Crystal; Symmetry; Theory; Remark; Result
RbScSn₄Au; #216; ML-r2SCAN meta-GGA; -; K0 43.9 GPa
SiGe (Ge fraction 0.78125)/SiGe (Ge fraction 0.46875), pseudomorphic on GaAs(001); -; ML-HSE06 + spin-orbit coupling; this method failed a lab check; CBO (Si₀.₅₃₁₂₅Ge₀.₄₆₈₇₅ relative to Si₀.₂₁₈₇₅Ge₀.₇₈₁₂₅) -0.30 eV